Estimates for ideal, clean interfaces

With estimated r2SCAN+rVV10, we obtain for the cubic TiN(100)/hexagonal Ti3SiC2(10-12) interface an interfacial work of separation of 2.45 J m-2.

Calculations on the trigonal Ni2In3(01-11)/tetragonal V3S(110) interface with estimated r2SCAN+rVV10 yield an interfacial work of separation of 2.63 J m-2.

Calculations on the cubic PdCu3(110)/tetragonal WSi2(001) interface with estimated r2SCAN+rVV10 yield an interfacial work of separation of 3.78 J m-2.

With estimated r2SCAN+rVV10, we obtain for Cu(111) on a wurtzite-type ZnO(10−10) substrate (remark: this method failed a lab check: a work of adhesion's change between two substrates) an interfacial work of separation of 1.6 J m-2.